Surrogate-model predictions

## monoclinic HfO$_2$, complex formed by a substitutional Ca impurity at the Hf site and an interstitial K atom
surrogate HSE results
remark: shallow levels aren't counted
E(1+/1−) - E$_{VBM}$: 1.01 eV

## 3C-SiC, migration of the Be interstitial, neutral charge state
ML-r²SCAN results
migration barrier: 2.08 eV